At the ML-r2SCAN level, Hf₇Cu₃ [P6₃mc, hexagonal] shows a transverse acoustic velocity of 1.80 km s⁻¹.